Approximate values from a learned model for real and hypothetical materials

Calculations on Sc_i migration in scandium selenide (ScSe) (#194) (path: the easiest) with ML-r²SCAN on a learned potential's paths yield an Em of 1.0 eV. Calculations on Na diffusion via vacancies in sodium tantalum niobium oxide (Na4TaNb3O12) (#146) (ion charge: 1, path: the easiest) with ML-r²SCAN on a learned potential's paths yield an Em of 1.1 eV. With ML-HSE06 on a learned potential's paths, we obtain for Rh diffusion via vacancies in KMg2NpCu4RhS7 (#17) (ion charge: 3, path: the easiest) an Em of 1.6 eV. With ML-HSE06 on a learned potential's paths, we obtain for O diffusion via vacancies in Eu2OSe2 (#129) (ion charge: -2, path: the easiest) an Em of 0.9 eV. With ML-r²SCAN on a learned potential's paths, we obtain for O diffusion via vacancies in barium iron protactinium oxide (Ba4FePaO8) (#65) (ion charge: -2, path: the easiest) an Em of 0.7 eV. Calculations on N_i migration in iron rhodium nitride (Fe3RhN) (#221) (path: the easiest) with ML-r²SCAN on a learned potential's paths yield an Em of 1.5 eV. With ML-r²SCAN on a learned potential's paths, we obtain for Sc diffusion via vacancies in scandium sulfide (Sc3S) (#223) (path: the easiest) an Em of 0.7 eV. Calculations on Mo_i migration in Fr2MoOCl5 (#107) (ion charge: 2, path: the easiest) with ML-r²SCAN on a learned potential's paths yield an Em of 0.9 eV. With ML-r²SCAN+rVV10 on a learned potential's paths, we obtain for Sb diffusion via vacancies in Al5Sb3Te3 (#24) (ion charge: 1, path: the easiest) an Em of 1.4 eV. Calculations on N diffusion via vacancies in platinum nitride (PtN2) (#62) (ion charge: -2, path: the easiest) with ML-r²SCAN+U on a learned potential's paths yield an Em of 2.2 eV. Calculations on Cl_i migration in Fe5O4(SeO3)2Cl3 (#12) (ion charge: -1, path: the easiest) with ML-HSE06 on a learned potential's paths yield an Em of 0.8 eV. Calculations on K_i migration in potassium cobalt chloride (K2CoCl4) (#123) (ion charge: 1, path: the easiest) with ML-HSE06 on a learned potential's paths yield an Em of 0.3 eV. Calculations on W diffusion via vacancies in tungsten molybdenum oxide (WMoO6) (#6) (ion charge: 1, path: the easiest) with ML-HSE06 on a learned potential's paths yield an Em of 2.4 eV. With ML-r²SCAN+U on a learned potential's paths, we obtain for Ba migration by the interstitial mechanism in Ba3Cr2O7 (I4/mmm) (charge: 2, path: the easiest) an Em of 1.0 eV. Calculations on Cu diffusion via vacancies in Cu2HgSiSeS3 (#31) (ion charge: 1, path: the easiest) with ML-r²SCAN on a learned potential's paths yield an Em of 0.8 eV. Calculations on O diffusion via vacancies in radium hafnium titanium oxide (Ra4HfTi3O12) (#107) (ion charge: -2, path: the easiest) with ML-r²SCAN on a learned potential's paths yield an Em of 0.6 eV.